# Values estimated by a neural network (not first-principles results)

| Compound | Space group | Case | Method | Remark | Result |
|---|---|---|---|---|---|
| In₃CoP₄ | P-43m | - | ML-GW (G0W0@HSE06) | - | predicted Eg 0.97 eV |
| Cs₃InSbAs | Ima2 | for T = 300 K | ML-r²SCAN+rVV10 | - | monoisotopic lattice thermal conductivity 0.37 W m-1 K-1 |
| Ge/CdSe on GaAs(001) | - | - | ML-HSE06 + spin-orbit coupling | this method failed a lab check | conduction band step from Ge to CdSe -0.52 eV |
| La₂YSb₁₁Te₆As₄ | P1 | - | ML-HSE | - | predicted Eg 0.13 eV |